These calculated values have been blurred a little, so none is exact

When C replacing a P atom next to a P vacancy in ZB InP is calculated with approximate HSE06, the pair binding energy for a Fermi level at the conduction band's bottom is -0.07 eV.

We ran approximate HSE06 on the Mg_Ga substitutional defect paired with substitutional B on the Ga site at nearest-neighbour distance in zinc-blende GaAs and found that its E_B (neutral) is 0.35 eV.